These calculated values have been blurred a little, so none is exact.

The entry for Mg_Ge or Mg_Si at the Si0.5Ge0.5/Si(111) interface (1.95×10¹⁴/cm²) (remark: the alloy is an ordered stand-in) records the approximate DFT (r2SCAN) energy relative to the main interface site (in place of Si, in the sixth atomic layer of Si) as 0.4 eV.
This section concerns Al substituting for Ge or Si at the interface between Si0.5Ge0.5 and the Ge(001) substrate (1.55×10¹⁴/cm²) (remark: the alloy is an ordered stand-in), whose energy relative to the main interface site (in place of Ge, in the second atomic layer of Ge) in approximate DFT (r2SCAN) is about -0.01 eV.
The approximate DFT (r2SCAN) value of the energy relative to the main interface site (in place of Ge, in the interior of Si0.25Ge0.75) for Sb substituting for Ge or Si at the interface of Ge grown on Si0.25Ge0.75(001) (1.59×10¹⁴/cm²) (remark: the alloy is an ordered stand-in) is about -0.05 eV.
For the energy relative to the main interface site (in place of Ga, in the second atomic layer of In0.25Ga0.75As) for substitutional Al on the Ga or In site at the In0.25Ga0.75As/GaAs(001) heterointerface (1.56×10¹⁴/cm²), the approximate hybrid DFT (HSE06) value is 0.0 eV.
Here the energy relative to the main interface site (in place of P, in the second atomic layer of InP) for substitutional O on the As or P site at the In0.5Ga0.5As/InP(001) heterointerface (1.43×10¹⁴/cm²) is given by approximate DFT (r2SCAN) as about 0.02 eV.
According to approximate DFT (r2SCAN), the energy relative to the main interface site (in place of Ga, in the interior of In0.5Ga0.5P) for Be substituting for Al, Ga or In at the In0.5Al0.5P/In0.5Ga0.5P(001) interface (1.55×10¹⁴/cm²) equals 0.00 eV.
The approximate DFT (r2SCAN) energy relative to the main interface site (in place of P, in the seventh atomic layer of In0.5Ga0.5P) for substitutional As on the P site at the In0.5Al0.5P/In0.5Ga0.5P(001) interface (1.55×10¹⁴/cm²) is about -0.01 eV.
Approximate DFT (r2SCAN) energy relative to the main interface site (in place of Ga, in the seventh atomic layer of GaAs) for substitutional Be on the Ga or In site at the In0.25Ga0.75As/GaAs(001) heterointerface (1.56×10¹⁴/cm²): about 0.07 eV.
The value we adopt for the approximate hybrid DFT (HSE06) energy relative to the main interface site (in place of Ga, in the interior of GaAs) of substitutional Si on the Al or Ga site at the Al0.5Ga0.5As/GaAs(001) heterointerface (1.56×10¹⁴/cm²) is 0.1 eV.
Applied to substitutional Al on Ge or Si sites at the Ge/Si(110) interface (1.59×10¹⁴/cm²), approximate hybrid DFT (HSE06) gives the energy relative to the main interface site (in place of Ge, in the second atomic layer of Ge) as about 0.0 eV.
According to approximate hybrid DFT (HSE06), the energy relative to the main interface site (in place of Si, in the interior of Si) for Te_Ge or Te_Si at the Si0.75Ge0.25/Si(110) interface (1.19×10¹⁴/cm²) (remark: the alloy is an ordered stand-in) equals 0.07 eV.
The approximate DFT (r2SCAN) functional places the energy relative to the main interface site (in place of Ge, in the first atomic layer of Ge) for Al substituting for Ge or Si at the interface of Ge grown on Si0.25Ge0.75(001) (1.59×10¹⁴/cm²) (remark: the alloy is an ordered stand-in) at about 0.0 eV.
Question: For substitutional Mn on the Al or Ga site at the AlN/GaN(0001) heterointerface (2.85×10¹⁴/cm²) (remark: a nearly equal site gives another shift), what is the energy relative to the main interface site (in place of Ga, in the interior of GaN) in approximate DFT (r2SCAN)? Answer: about 0.07 eV.
Next is P_Ge at the GaAs/Ge(001) heterointerface (1.55×10¹⁴/cm²), where approximate DFT (r2SCAN) puts the energy relative to the main interface site (in place of Ge, in the second atomic layer of Ge) at about 0.0 eV.
